Machine-learning estimates, not calculations

## monoclinic HfO2, Lu on Hf's site next to interstitial C
ML-estimated HSE06 results
binding energy for all-neutral constituents: 3.17 eV